Neural-network predictions

With ML-G0W0 with spin-orbit coupling, we obtain for CsRb₂AuCa₂Sn₂ in Pmmn, No. 59 an estimated VBM–CBM gap of 0.99 eV. With ML-DFT-HSE06, we obtain for LiAsSe₂ in C2/m, No. 12 an estimated VBM–CBM gap of 0.73 eV. With ML-DFT-HSE06, we obtain for CoMoC₂O₄As₂H₈ in P2₁/c, No. 14 an estimated VBM–CBM gap of 3.18 eV. With ML-G0W0 with spin-orbit coupling, we obtain for P4O6S4 in I-4c2 an estimated VBM–CBM gap of 6.79 eV. Calculations on Ti3Ge4Se3 in P-4b2 with ML-DFT-HSE06 yield an estimated VBM–CBM gap of 0.00 eV. Calculations on Ba₃InN in Pm3̄m, No. 221 with ML-DFT-HSE06 yield an estimated VBM–CBM gap of 0.00 eV. Calculations on Y₆SiAgTe₃Se in P3m1, No. 156 with ML-DFT-HSE06 yield an estimated VBM–CBM gap of 0.00 eV. Calculations on K₂Li₂TeSe in P4mm, No. 99 with ML-DFT-HSE06 yield an estimated VBM–CBM gap of 3.30 eV. With ML-DFT-HSE06, we obtain for Bi8In3RuTa4O27F in P1 an estimated VBM–CBM gap of 1.89 eV. With ML-DFT-HSE06, we obtain for Y₄SiP₃H₃O₁₇ in P1, No. 1 an estimated VBM–CBM gap of 7.13 eV. With ML-DD-RSH-CAM with spin-orbit coupling, we obtain for In₂AlP₃ in C2/c, No. 15 an estimated VBM–CBM gap of 1.88 eV. Calculations on Ho2AlPt2F18 in P-6m2 with ML-DFT-HSE06 (remark: 4f levels left out) yield an estimated VBM–CBM gap of 0.06 eV. With ML-DFT-HSE06, we obtain for Mg₁₁Zn₂₄BeO₃₆ in Fmm2, No. 42 an estimated VBM–CBM gap of 3.26 eV. Calculations on Na₃In₂(PO₄)₃ in P2₁/m, No. 11 with ML-DFT-HSE06 yield an estimated VBM–CBM gap of 5.46 eV. Calculations on Rb₂HfI₄Cl₂ in C2/m, No. 12 with ML-DFT-HSE06 yield an estimated VBM–CBM gap of 3.03 eV. Calculations on Ba₂TiF₇ in C2/c, No. 15 with ML-DFT-HSE06 yield an estimated VBM–CBM gap of 3.58 eV. With ML-DFT-HSE06, we obtain for Li₂Mo₂O₅(SeO₃)₂ in C2/c, No. 15 an estimated VBM–CBM gap of 4.09 eV. Calculations on BiTiTeO₆ in P3̄1c, No. 163 with ML-DFT-HSE06 yield an estimated VBM–CBM gap of 0.00 eV. With ML-DFT-HSE06, we obtain for Au6ZnGe in I4/mmm an estimated VBM–CBM gap of 0.00 eV. Calculations on Cu3NaMnN3 in P21 with ML-DFT-HSE06 yield an estimated VBM–CBM gap of 0.92 eV. With ML-DFT-HSE06, we obtain for W2ScS3 in P-6m2 an estimated VBM–CBM gap of 0.00 eV. With ML-DFT-HSE06, we obtain for Nd2Ti2O7 in C222 (remark: 4f levels left out) an estimated VBM–CBM gap of 4.18 eV. With ML-DFT-HSE06, we obtain for Ba₂BiPuO₆ in C2/m, No. 12 an estimated VBM–CBM gap of 2.52 eV. With ML-DFT-HSE06, we obtain for MnAl₂Se₃S in P1, No. 1 an estimated VBM–CBM gap of 3.50 eV. With ML-HSEsol, we obtain for Ba₂LaF₇ in Cm, No. 8 an estimated VBM–CBM gap of 8.76 eV. Calculations on RhZrO₄ in I4₁md, No. 109 with ML-DFT-HSE06 yield an estimated VBM–CBM gap of 0.66 eV. With ML-DFT-HSE06, we obtain for SbF₃ in R3̄c, No. 167 an estimated VBM–CBM gap of 4.87 eV. With ML-DFT-HSE06, we obtain for Sr₂EuCu₄O₈ in Cmmm, No. 65 an estimated VBM–CBM gap of 0.00 eV. With ML-DFT-HSE06, we obtain for Rb2CoCu2HgO4 in P-1 an estimated VBM–CBM gap of 2.55 eV. With ML-DFT-HSE06, we obtain for C₁₂F₁₁N₃OS in P1̄, No. 2 an estimated VBM–CBM gap of 3.06 eV. With ML-DFT-HSE06, we obtain for C8H18F6O6P2S2 in R-3m an estimated VBM–CBM gap of 7.03 eV. With ML-DFT-HSE06, we obtain for BaZrAs in P4/nmm, No. 129 an estimated VBM–CBM gap of 0.00 eV.